# Properties predicted by machine learning for materials that may not exist (not simulated directly)

| compound | functional | remark | Schottky barrier height for electrons [eV] |
|---|---|---|---|
| Fm-3m Al(100) on F-43m AlP(110) | ML-r²SCAN+rVV10 with HSE06 band edges | this method failed a lab check | 0.61 |
| Cmcm NiB(010) on Pm-3m K3AuO(110) | ML-r²SCAN+rVV10 with HSE06 band edges | this method failed a lab check | 0.88 |
| Pnma NiSi(111) on R-3m Bi2Te2S(0001) | ML-r²SCAN+rVV10 with HSE06 band edges | this method failed a lab check | -0.74 |
| P2_1/c Co2Al9(001) on I23 Bi12SiO20(110) | ML-r²SCAN+rVV10 with HSE06 band edges | this method failed a lab check | 0.89 |
| P-6m2 MoC(11-20) on Fd-3m C(111) | ML-r²SCAN+rVV10 with HSE06 band edges | this method failed a lab check | 4.14 |
| Immm Nb3B4(001) on Fm-3m MgO(100) | ML-r²SCAN+rVV10 with HSE06 band edges | this method failed a lab check | 2.10 |
| Fm-3m Ag(100) on Pnma PbCl2(100) | ML-r²SCAN+rVV10 with HSE06 band edges | this method failed a lab check | 1.11 |
| I4/mmm TiAl3(001) on I-4 BPO4(100) | ML-r²SCAN+rVV10 with HSE06 band edges | this method failed a lab check | 2.62 |
| Fm-3m NbN(100) on I-42d SiO2(100), coincidence cell 4 | ML-r²SCAN+rVV10 with HSE06 band edges | this method failed a lab check | 3.06 |
| P6_3/mmc Tl(10-10) on R-3m NaInS2(10-14) | ML-r²SCAN+rVV10 with HSE06 band edges | this method failed a lab check | 0.52 |
| C2/m TaAs2(20-1) on P63/mmc WSe2(0001) | ML-r²SCAN+rVV10 with HSE06 band edges | this method failed a lab check | 1.10 |
| Im-3m Mo(110) on Pnma Ca2Sn(001) | ML-r²SCAN+rVV10 with HSE06 band edges | this method failed a lab check | 0.40 |
| Fd-3m LiGa(100) on Pnma Ca2SiO4(010), coincidence cell 2 | ML-r²SCAN+rVV10 with HSE06 band edges | this method failed a lab check | 1.65 |
| I4/m Ti5Se4(110) on I4/mmm Ca2ZnN2(001) | ML-r²SCAN+rVV10 with HSE06 band edges | this method failed a lab check | 0.66 |
| Fm-3m Cu(111) on P4/nmm NaMgAs(001), coincidence cell 2 | ML-r²SCAN+rVV10 with HSE06 band edges | this method failed a lab check | 0.61 |
| Fm-3m Cu(100) on I4_1/a BaMoO4(001) | ML-r²SCAN+rVV10 with HSE06 band edges | this method failed a lab check | 0.95 |
| I4_1/amd YSi2(001) on P4/nmm BaHI(001) | ML-r²SCAN+rVV10 with HSE06 band edges | this method failed a lab check | 1.80 |
| Pmmn Ag3Sn(100) on Pmc21 InGaN2(100) [wurtzite (11-20)] | ML-r²SCAN+rVV10 with HSE06 band edges | this method failed a lab check | 0.13 |
| P6_3/mmc Zn(10-10) on P4mm BaTiO3(100) | ML-r²SCAN+rVV10 with HSE06 band edges | this method failed a lab check | 0.10 |
| Pm-3m YMg(110) on P6_3mc AlN(11-20) | ML-r²SCAN+rVV10 with HSE06 band edges | this method failed a lab check | 2.51 |
| P6_3/mmc Hf(10-10) on R-3m RbLaO2(0001), coincidence cell 2 | ML-r²SCAN+rVV10 with HSE06 band edges | this method failed a lab check | 4.18 |
| Fd-3m LaRu2(110) on Pna21 MgGeN2(100) | ML-r²SCAN+rVV10 with HSE06 band edges | this method failed a lab check | 1.84 |
| P63/mmc Nb4AlC3(0001) on Cmce KO(111), fit 2 | ML-r²SCAN+rVV10 with HSE06 band edges | this method failed a lab check | 3.40 |
| Fm-3m Cu(111) on P4/nmm SrHCl(001) | ML-r²SCAN+rVV10 with HSE06 band edges | this method failed a lab check | 2.15 |
| Pm-3m NdCd(111) on Cmce KO(111) | ML-r²SCAN+rVV10 with HSE06 band edges | this method failed a lab check; 4f levels left out | 1.22 |
| Fm-3m NiSi2(111) on P-4m2 AlInAs2(112) [zincblende (110)] | ML-r²SCAN+rVV10 with HSE06 band edges | this method failed a lab check | 0.59 |
| I4/mmm NbPd3(001) on Cmce KO(010) | ML-r²SCAN+rVV10 with HSE06 band edges | this method failed a lab check | 1.96 |
| Fm-3m TaC(100) on Pmn2_1 Cu3PSe4(110) | ML-r²SCAN+rVV10 with HSE06 band edges | this method failed a lab check | 0.39 |
| P-6m2 WC(10-10) on F-43m CdSe(100), coincidence cell 3 | ML-r²SCAN+rVV10 with HSE06 band edges | this method failed a lab check | 0.46 |
| Fm-3m Ag(100) on P4_2/mnm MgTa2O6(101) | ML-r²SCAN+rVV10 with HSE06 band edges | this method failed a lab check | 0.69 |
| P6_3/mmc Hf(10-11) on Fm-3m BaF2(110) | ML-r²SCAN+rVV10 with HSE06 band edges | this method failed a lab check | 1.63 |
| Pm-3m MgAg(100) on R-3m Bi2Se3(0001) | ML-r²SCAN+rVV10 with HSE06 band edges | this method failed a lab check | -0.81 |